Task: estimate the ML-r2SCAN+rVV10 result for cubic Rb14Na2Te7S [#225].
Answer: K0 14.3 GPa

Task: estimate the ML-r²SCAN result for tetragonal PdCoZnGa2 [#123].
Answer: K0 133 GPa

Task: estimate the ML-r²SCAN result for LaAgW2O8 [P-1].
Answer: K0 87 GPa

Task: estimate the ML-GGA-PBEsol result for monoclinic Sr2Sn2N [#11].
Answer: K0 42.1 GPa

Task: estimate the ML-r2SCAN+rVV10 result for K3LiCr6Te16Mo2 [P4/mmm].
Answer: K0 31.7 GPa

Q: What does ML-r²SCAN give for monoclinic K3LiHg2F8 [#14]?
A: The K0 is 41.1 GPa.

Q: What does ML-r²SCAN give for Na2Zn2SiS5 [P21]?
A: The K0 is 41.0 GPa.

Q: What does ML-r2SCAN+rVV10 give for trigonal RhTa2C2 [#164]?
A: The K0 is 284 GPa.